monoclinic Na6BrCl5 (C2/m) was studied in ML-HSE06, where its predicted band gap equals 6.31 eV. monoclinic ScPaSe4 (C2/m) was studied in ML-HSE06, where its predicted band gap equals 1.87 eV. Within ML-HSE06, monoclinic Sr2GaGeAs (P2_1/m) is found to have a predicted band gap of 0.24 eV. Within ML-G0W0 with spin-orbit coupling, triclinic TmBe3Sb2AsIr2S6 (P-1) (remark: 4f levels left out) is found to have a predicted band gap of 1.38 eV. orthorhombic Zn3ZrS5 (Pmc2_1) was studied in ML-HSE06, where its predicted band gap equals 1.55 eV. monoclinic Sc(SeH)2As (P2_1/m) was studied in ML-DD-RSH-CAM with spin-orbit coupling, where its predicted band gap equals 1.88 eV. tetragonal In5AsP4 (P-4m2) was studied in ML-HSE06, where its predicted band gap equals 1.12 eV. Within ML-HSE06, triclinic Ga2OF4 (P-1) is found to have a predicted band gap of 5.29 eV. Ba4La2Al3IrPb2O15 (P21/c) was studied in ML-HSE06, where its predicted band gap equals 2.75 eV. Within an ML model of an optimally tuned hybrid with spin-orbit coupling, KCaGdZn2Te7 (P212121) is found to have a predicted band gap of 1.34 eV. Within ML-HSE06, monoclinic K8V3Ta5O24 (C2/m) is found to have a predicted band gap of 3.54 eV. cubic Sc2O2S (scandium oxysulphide) (Im-3) was studied in ML-G0W0 with spin-orbit coupling, where its predicted band gap equals 4.05 eV. Ba2BiTaO6 (I-43m) was studied in ML-GW (G0W0 from r2SCAN), where its predicted band gap equals 3.85 eV. monoclinic Na2SrGd2ThF14 (Pc) was studied in ML-HSE06, where its predicted band gap equals 8.87 eV. Within ML-HSE06, orthorhombic Sr2CaAs2 (Ibam) is found to have a predicted band gap of 1.66 eV. Within ML-HSE06 with spin-orbit coupling, orthorhombic Ba3In2As4 (Pnnm) is found to have a predicted band gap of 0.63 eV. trigonal BiPoCl (P3m1) was studied in ML-HSE06, where its predicted band gap equals 1.16 eV. Within ML-HSE06, monoclinic HgInBF4 (C2/m) is found to have a predicted band gap of 0.88 eV. tetragonal NaAmS4 (P4/nbm) was studied in ML-HSE06, where its predicted band gap equals 1.27 eV. LiClO4·3H2O (P63mc) was studied in ML-HSE06, where its predicted band gap equals 7.47 eV. Within ML-HSE06, cubic NiAlBi (F-43m) is found to have a predicted band gap of 0.00 eV. Within ML-HSE06, orthorhombic CaF3 (Amm2) is found to have a predicted band gap of 3.73 eV. tetragonal ZnNi3O4 (I4/mmm) was studied in ML-HSE06, where its predicted band gap equals 3.62 eV. Sr2InAlO5 (Pbcn) was studied in ML-HSE06, where its predicted band gap equals 4.08 eV.